Machine-learning estimates, not calculations

AlN (space group P63mc), -2 state of substitutional Fe on the Al sublattice diffusing with a Al vacancy, wurtzite by ML-predicted r2SCAN -> kinetic barrier to long-range diffusion 2.54 eV